Task: estimate the ML-r2SCAN+U result for NiTiO(PO4)2 in Pnma, orthorhombic.
Answer: m*_DOS,h 6.3 mₑ

Task: estimate the ML-r2SCAN+rVV10 result for NaAsF4 in P21/c, monoclinic.
Answer: bulk modulus under hydrostatic loading 21 GPa

Task: estimate the ML-r2SCAN+rVV10 result for InSeS3 in P21/c, monoclinic.
Answer: m*_DOS,h 2.72 mₑ

Task: estimate the ML-DFT (r2SCAN) result for Hf2Ti12Ge7N7 in P3m1, trigonal.
Answer: elastic stiffness constant C33 308 GPa

Task: estimate the ML-r2SCAN shifted to the HSE06 gap with spin–orbit coupling result for Rb2PbP2S7 in C2/c, monoclinic.
Answer: photovoltaic efficiency limit of a 0.5 μm film from direct optical transitions 4.0 %

Q: What does ML-r2SCAN+rVV10 give for PtZrTeS6 in P1, triclinic?
A: The predicted min. direct gap is 1.17 eV.

Q: What does ML-DFT (r2SCAN) give for Si9O17Te in P21, monoclinic?
A: The Debye temperature θ_D from the average phonon frequency is 1044 K.

Task: estimate the ML-DFT (r2SCAN) result for ScMn5Pt7 in Imm2, orthorhombic.
Answer: elastic stiffness constant C44 73.9 GPa